Sc5Os4In (P4/m) was studied in ML-r2SCAN, where its magnetisation equals 0.021 T.